Estimated by a model fitted to DFT

* Pnma NiSi(001) on Fm-3m ErAs(100): ML-estimated r²SCAN+rVV10 interfacial work of separation 1.71 J m⁻²
* Co2Al9(001) [P21/c] with a TaAs(101) [I41md] overlayer: ML-estimated r²SCAN+rVV10 interfacial work of separation 3.11 J m⁻²
* Ag2GeS3(100) [Cmc21] with a CaAgAs(10-10) [P-62m] overlayer: ML-estimated r²SCAN+rVV10 interfacial work of separation 1.04 J m⁻²
* HfN(100) [Fm-3m] with a V3Sb(110) [Pm-3n] overlayer: ML-estimated r²SCAN+rVV10 interfacial work of separation 4.2 J m⁻²